tetragonal Co2 In1 Zn1 [I4/mmm, tetragonal] was studied in ML-DFT-r2SCAN, where its estimated band gap equals 0.00 eV.